Neural-network predictions for real and hypothetical materials (not calculations):

ML-DFT (r2SCAN) run on W7Fe12Ga6 [R-3m], (11-20) surface finished: surface energy = 2.46 J/m2
ML-DFT (r2SCAN) run on Cr3SnGeC [P63/mmc], (10-12) surface finished: surface energy = 1.37 J/m2